{"compound": "amorphous Ti oxynitride with 50% N", "method": "ML-r²SCAN+rVV10", "remark": "a learned potential made the glass", "energy of formation [eV/atom]": -2.29}
{"compound": "amorphous Nb70H21N9 at 2.296 g/cm³", "method": "ML-r²SCAN+rVV10", "remark": "a learned potential made the glass", "energy of formation [eV/atom]": -0.12}
{"compound": "amorphous Fe68B9Co23", "method": "ML-DFT (r2SCAN)", "remark": "a learned potential made the glass", "energy of formation [eV/atom]": 0.06}
{"compound": "amorphous Co63Al19Ti18 oxide", "method": "ML-r²SCAN+rVV10", "remark": "a learned potential made the glass", "energy of formation [eV/atom]": -2.35}
{"compound": "amorphous Ge34In17Se49", "method": "ML-r²SCAN+rVV10", "remark": "a learned potential made the glass", "energy of formation [eV/atom]": -0.25}
{"compound": "amorphous Ni6Ta62S32", "method": "ML-r²SCAN+rVV10", "remark": "a learned potential made the glass", "energy of formation [eV/atom]": -0.51}
{"compound": "melt-quenched amorphous tantalum yttrium silicon oxide (Y/(Ta+Y+Si) = 0.47, Si/(Ta+Y+Si) = 0.05)", "method": "ML-r²SCAN+rVV10", "remark": "a learned potential made the glass", "energy of formation [eV/atom]": -3.44}
{"compound": "melt-quenched amorphous zinc tungsten germanium silicon oxide (W/(Zn+W+Ge+Si) = 0.23, Ge/(Zn+W+Ge+Si) = 0.15, Si/(Zn+W+Ge+Si) = 0.03)", "method": "ML-r²SCAN+rVV10", "remark": "a learned potential made the glass", "energy of formation [eV/atom]": -1.89}